## Ga3Ir4PdCa2 in P-4m2
ML-DFT (r2SCAN) results
spectral position of the reflectivity minimum: 525 nm

## CaAgIn in P-62m
ML-DFT (r2SCAN) results
spectral position of the reflectivity minimum: 490 nm

## Al3GaRh4Sr2 in P-4m2
ML-DFT (r2SCAN) results
spectral position of the reflectivity minimum: 544 nm

## Zn2Cu4MgCa in P4/mmm
ML-DFT (r2SCAN) results
spectral position of the reflectivity minimum: 446 nm

## In2Pd4SrBa in P-4m2
ML-DFT (r2SCAN) results
spectral position of the reflectivity minimum: 469 nm

## SnCuAl6 in Fm-3m
ML-DFT (r2SCAN) results
spectral position of the reflectivity minimum: 637 nm

## Pd4ScY5 in P4/mmm
ML-DFT (r2SCAN) results
spectral position of the reflectivity minimum: 397 nm

## Ru12Pd3AgV15 in P4/mmm
ML-DFT (r2SCAN) results
spectral position of the reflectivity minimum: 548 nm

## Ga3Sn3Mg in R-3
ML-DFT (r2SCAN) results
spectral position of the reflectivity minimum: 571 nm

## CuMg3La2As4 in P-4m2
ML-DFT (r2SCAN) results
spectral position of the reflectivity minimum: 614 nm

## CuPdMgSc in Pmma
ML-DFT (r2SCAN) results
spectral position of the reflectivity minimum: 438 nm

## AlWMo6 in Amm2
ML-DFT (r2SCAN) results
spectral position of the reflectivity minimum: 450 nm